Surrogate-model predictions

ML-r²SCAN+rVV10 run on P-3m1 SnS2(0001) on Fm-3m Na2Te(111) finished: interfacial work of separation = 0.28 J m-2